Machine-learning estimates, not calculations

compound & functional & remark & W_sep [J/m²] \\
\hline
Ba(110)–CaZrO₃(001) (orthorhombic perovskite type) interface & surrogate r2SCAN+rVV10 & this method failed a lab check: a work of adhesion's change between two substrates & 0.75 \\
monoclinic Ni₃Sn₄(100) grown on orthorhombic Na₃AgO₂(110) & surrogate r2SCAN+rVV10 & this method failed a lab check: work of separation & 1.21 \\
tetragonal Rb₂HgO₂(110) grown on monoclinic PbTi₃O₇(100) & surrogate r2SCAN+rVV10 & - & 0.74 \\
I4/mmm In(101) on P4/nmm PbClF(001) & surrogate r2SCAN+rVV10 & this method failed a lab check: work of separation & 0.27 \\